| Crystal | Space group | Method | α<sub>V</sub>/3 at 300 K (r2SCAN) [10⁻⁶/K] |
|---|---|---|---|
| KTa3O8 | P21/c | ML-r2SCAN, quasi-harmonic to first order | 7.7 |
| CaRu<sub>3</sub>C<sub>2</sub> | P6/mmm, hexagonal | ML-r2SCAN, quasi-harmonic to first order | 8.1 |
| Zr<sub>2</sub>NbAl | Cmcm, orthorhombic | ML-r2SCAN, quasi-harmonic to first order | 7.8 |
| HfZrRh2 | Cmcm | ML-r2SCAN, quasi-harmonic to first order | 7.7 |